ML-r2SCAN gives the (100) face of La3BiSe3 (C2/m, No. 12) an ionization energy of 3.9 eV. ML-r2SCAN gives La12Sb3PO28 (C2/m, No. 12) a predicted band gap Eg of 3.7 eV. ML-r2SCAN predicts that Ga and Ti on each other's sites in Ti5Ga3 (P63/mcm) (charge: 0) has a formation energy of a close antisite pair of 2.0 eV. ML-r2SCAN+U predicts that the (10-14) face of NiSi(ScO3)2 (R-3, No. 148) has an ionization energy of 6.5 eV. ML-r2SCAN predicts that Be3Zn2Cu3 (I-4, No. 82) has a predicted band gap Eg of 0.0 eV. ML-r2SCAN+U and HSE06 predicts that SnPbO4 (Cmmm) has an ε(0) of 13. ML-r2SCAN gives MgSb2GeN4 (I-42m) an electron band mass of 0.4 m₀. ML-HSE06 gives Ag9GaS6 (P1, No. 1) a high-frequency dielectric constant of 7.5. ML-r2SCAN+rVV10 predicts that a Re(0001) coating on TaB(111) (remark: this method failed a lab check) has a W_sep of 5.3 J m⁻². ML-r2SCAN+rVV10 gives single-layer α-In2Se3 (tetrahedral In down) in contact with Al(111) an unrelaxed W_sep of 0.3 J m⁻². ML-r2SCAN+rVV10 gives CaBi2O4 (C2/m, No. 12) a directionally averaged lattice thermal conductivity κl at 300 K for a monoisotopic composition (Peierls–Boltzmann equation, r2SCAN) of 4 W/m-K. ML-r2SCAN+rVV10 predicts that La6PdCl11 (C2/m, No. 12) has a formation energy of -2.5 eV per atom.